Estimates, from a fitted model

ML-estimated Debye temperature [kelvin]:
KEuPbO4 287
In0.25Sn0.75S 217
GdGa0.75Si0.25 (Cmcm, #63) 266
EuTl 145
Mo3Ga7 403
V3Re7 343
CuIr2Te3.83S0.17 159
Co1.18Fe0.82CrGa 414
Tm2MnFe4Pd3 266
GdCo0.6Ni1.4B2 410
Li0.88Nb3O0.41N3.59 483
ZrPt2In 195
Li4Tb2CuSn3 298
Mn3.12Sn0.88 294
MgSb2Sn 218
SrFe2GeTe5 176
Zr2GaCoIr 293
LaMnP (Pnma) 308
Na6CoSe4 234
Sc3.5Y1.5SiSe5 330
In3O12Ru4Y 444
BaGa5 288
SmAuO2 237
HCrGe2O6 507